Estimates only: a machine-learned model predicted what each named method would give, and no value below is a calculation or measurement. Some random noise has been added.

For a system consisting of the Au(001)/VB(111) (CrB structure) stack with S at 1 monolayer coverage between the layers (remark: this method has passed no lab check, and failed one on pairs that react), the ML-predicted r2SCAN+rVV10 relaxed work of separation is 0.92 J/m².
What does ML-predicted r2SCAN+rVV10 give for the relaxed separation energy per unit area of the Cu(111)/tugarinovite-type MoO2(-101) interface with 0.27 ML of Zr (remark: this method has passed no lab check, and failed one on pairs that react)? 1.82 J/m2.
Entry for the Fe interstitial at the plane of contact between amorphous HfO1.22N0.52 and SiGe(001) (remark: an idealized interface; a learned potential made the glass): ML-predicted r2SCAN segregation energy (dopant energy at the best interface site minus that inside the semiconductor) = -1.1 eV.
Turning to the Na(110)/Si-ended CoSi(111) (FeSi structure) interface after the addition of 9.0e14 F atoms per square centimetre (remark: not checked against measurements), the ML-predicted r2SCAN interfacial work of separation amounts to about 1.4 J/m2.
For the Pb(111)/rutile-type MgF2(110) interface after the addition of S impurities at 5.1e14 cm⁻² (remark: not checked against measurements), the separation energy per unit area (after relaxation, impurity kept on the side that minimizes the energy) expected from ML-predicted r2SCAN is 0.37 J/m².
